Estimates, from a fitted model

Columns: ML-estimated bulk modulus [GPa]; ML-estimated atomic volume [Å³]; ML-estimated Vickers hardness H_V [GPa]; ML-estimated thermal conductivity κ [W/(cm K)]
Ge0.55TePb0.45, 32 30.5 0.87 0.0075
CsP3SeO11, 28 15.26 3.71 0.0186
CaIF, 24 25.0 1.35 0.0233
NbK3Se4, 17 32.5 0.86 0.0093
Co17Eu2, 130 13.22 3.90 0.224
Ga6Ba, 54 22.0 3.66 0.180
Rb2PdS2, 38 26.4 1.66 0.0170
Cmce Ba6Mn5Se16, 39 26.9 1.80 0.0078
FeCoSbF, 100 14.41 4.25 0.098
scandium(III) selenide (Sc2Se3), 56 23.9 3.46 0.0288
NiBaGe2O6, 90 13.70 6.3 0.0245
MnZnIn2O6, 190 10.91 8.8 0.0292
CuKBr3, 15 28.3 0.73 0.0072
Gd2Ru1.5Zr0.5O7, 180 12.33 11.6 0.0233
Nd4S3Cl6, 55 24.6 1.83 0.0112
BaNaPO4, 65 13.96 3.35 0.0183